Rough figures, taken from calculations and perturbed at random

Al2O3, interstitial Sb atom [-1], corundum by approximate r2SCAN (remark: In r2SCAN a form with the displaced host atom further from the guest, or the host further rearranged, lies up to 0.2 eV below the lowest compact form) => activation energy for migration (in all three dimensions) 0.9 eV
In0.5Ga0.5As, with In and Ga in alternate (001) planes (the real alloy is mostly random), Ru interstitial in charge state +1, unpaired electrons: 1 by approximate r2SCAN (remark: The search reached its limit of time before it had tried every likely hop, so a lower path is likelier than usual) => hopping barrier for long-range diffusion (within the (0 0 1) plane) 0.1 eV